Learned estimates of DFT results (not calculations)

[ML-PBEsol] AlCrB2Ir6O10(10-10) slab [P3m1, trigonal]: surface formation energy = 1.6 J/m²
[ML-r2SCAN] Zn2GeS4 [I-42m, tetragonal]: formation energy = -0.7 eV atom⁻¹
[ML-r2SCAN+rVV10] K6La2U3S13 [P-1, triclinic], neutral V_K, K-rich chemical potentials: ΔE_f = 2.9 eV
[ML-r2SCAN] Ta2NbB2 [P4/mbm, tetragonal]: modulus of rigidity = 197 GPa
[ML-r2SCAN] yttrium oxyselenide(01-11) slab [P-3m1, trigonal]: VBM depth below vacuum = 5.0 eV
[ML-r2SCAN] BiYMoO6 [P-31c]: effective hole mass = 0.5 mₑ
[ML-r2SCAN] Co2AuO6 [P42/mnm, tetragonal]: estimated band gap = 0.0 eV
[ML-r2SCAN+rVV10] film of CoAl (110) on YF3 (010) (remark: this method failed a lab check): interfacial cleavage energy = 0.3 J/m²
[ML-r2SCAN] Li2Mo2O7 [I-4m2], (116) surface, from the bulk band edges: VBM depth below vacuum = 8.2 eV
[ML-r2SCAN+rVV10] Sr4InSn [P-31m, trigonal]: Drude plasma energy ħΩ_p = 1.9 eV
[ML-r2SCAN] Ca2Ni3Al9(130) slab [C2/c, monoclinic]: work function Φ = 3.7 eV
[ML-r2SCAN] ordered AlIn1.5Ga0.5Cu4 [Cmcm, orthorhombic]: modulus of rigidity = 47 GPa
[an ML model of an optimally tuned hybrid with spin-orbit coupling] Fr6VSb7IrPt3 [P1, triclinic]: estimated band gap = 1.1 eV
[ML-r2SCAN] MgPd6Au2 [P42/mnm, tetragonal]: Drude plasma energy ħΩ_p = 4.4 eV
[ML-r2SCAN+rVV10] Ba2CoAs2 [Ibam, orthorhombic]: formation energy = -1.0 eV atom⁻¹
[ML-r2SCAN+U+rVV10 and HSE06] Cs3Mn2Bi2Br13 [Cmme, orthorhombic]: static ε_r = 11
[ML-r2SCAN] CsAc3Sc6O14(100) slab [Pnma, orthorhombic]: r²SCAN ΔE_ads(H) = 0.3 eV
[ML-r2SCAN with HSE06 band edges] Ga7BN8 [Cm, monoclinic], O_N (remark: further charges may be stable): (0/-) level relative to the valence band maximum = 3.4 eV
[ML-r2SCAN+U and HSE06] SrCo2(AsO4)2 [R-3, rhombohedral]: high-frequency dielectric constant = 3.4
[ML-r2SCAN] ZnBeS2(01-1) slab [P-1, triclinic]: surface formation energy = 0.4 J/m²
[ML-r2SCAN] LiRh2Si [Fm-3m], (210) surface: work function Φ = 3.8 eV
[ML-r2SCAN+rVV10] two-layer OsS2Br2 (remark: this method failed a lab check): reversible work of separation per unit interface area = 0.26 J/m²
[ML-r2SCAN+rVV10] melt-quenched amorphous Ga2O3-Lu2O3-ZrO2-Nb2O5 (molar ratio 55.6:23.1:14.8:6.5) (remark: a learned potential made the glass): E_form = -2.7 eV atom⁻¹
[ML-r2SCAN+rVV10] ML Sb2Te3/Ca2N: unrelaxed work of separation W_sep = 2.0 J/m²
[ML-r2SCAN] potassium orthosilicate [C2/m, monoclinic], calculated at 300 K: isotopically pure lattice thermal conductivity = 1.2 W m⁻¹ K⁻¹
[ML-HSE06] Tl2Sn2Se3 [P21/c]: estimated band gap = 0.9 eV
[ML-r2SCAN] Y2MgRh3(102) slab [P4/mmm, tetragonal]: surface formation energy = 1.6 J/m²
[ML-r2SCAN+rVV10 with HSE06 band edges] monoclinic Sr2Ru3O10 (110) on cubic ScAuSn (110) (remark: this method failed a lab check): n-type barrier height = 0.4 eV
[ML-r2SCAN+rVV10] Nb3Sb2S6(10-10) slab [P63/mcm, hexagonal]: work function Φ = 4.5 eV
[ML-r2SCAN on a learned potential's paths] Rb2Bi2(SO3)3F2 [Cm, monoclinic], rubidium vacancy diffusion, ion charge: 1, path: the easiest: activation energy for migration = 0.8 eV
[ML-r2SCAN+rVV10] monolayer h-BN on VN(100): unrelaxed work of separation W_sep = 0.4 J/m²
[ML-r2SCAN+U] CaSiTeO6 [P312, trigonal]: modulus of rigidity = 72 GPa